Machine-learning estimates, not calculations

surrogate r2SCAN+rVV10 predicts that bcc W(110) on a MoC(11-20) substrate has a work of separation of 5.26 J/m2.
surrogate r2SCAN+rVV10 predicts that cubic ZnS(111)A on a SnS(100) substrate has a work of separation of 0.32 J/m2.
surrogate r2SCAN+rVV10 gives Sr3Sn2O7(100) on a NaInSe2(10-14) substrate a work of separation of 0.98 J/m2.
surrogate r2SCAN+rVV10 predicts that Li(100) on a HfMo2(110) substrate has a work of separation of 2.1 J/m2.
surrogate r2SCAN+rVV10 gives TaO2(100) on a NiSi(001) substrate a work of separation of 1.42 J/m2.
surrogate r2SCAN+rVV10 gives CuInS2(101) on an AlNbO4(001) substrate a work of separation of 0.34 J/m2.
surrogate r2SCAN+rVV10 predicts that WN(10-10) on a WSi2(101) substrate has a work of separation of 1.94 J/m2.
surrogate r2SCAN+rVV10 predicts that HoRh(111) on a SrHfO3(010) substrate (remark: this method failed a lab check: work of separation) has a work of separation of 2.04 J/m2.
surrogate r2SCAN+rVV10 predicts that a film of K(110) on Si-terminated 312 MAX-type Ti3SiC2(0001) (remark: this method has passed no lab check, and failed one on pairs that react) has a work of separation of 1.24 J/m2.
surrogate r2SCAN+rVV10 gives I-42d CuAlSe2(101) on I-42d ZnGeP2(101) a work of separation of 1.37 J/m2.
surrogate r2SCAN+rVV10 predicts that In(110) on a BaMg2P2(0001) substrate (remark: this method failed a lab check: work of separation) has a work of separation of 0.75 J/m2.
surrogate r2SCAN+rVV10 predicts that Ni(100) on a β-W(111) substrate has a work of separation of 5.02 J/m2.
surrogate r2SCAN+rVV10 predicts that a film of Ru(0001) on C-terminated antiperovskite-type Ti3AlC(111) (remark: this method has passed no lab check, and failed one on pairs that react) has a work of separation of 5.25 J/m2.
surrogate r2SCAN+rVV10 gives a film of W(110) on MnP-type NiGe(210) (remark: this method has passed no lab check, and failed one on pairs that react) a work of separation of 3.61 J/m2.
surrogate r2SCAN+rVV10 gives cubic ZrO2(111) on a hexagonal GaN(0001)B substrate a work of separation of 2.54 J/m2.
surrogate r2SCAN+rVV10 gives IrO2(100) on a TaSi2(10-11) substrate a work of separation of 4.85 J/m2.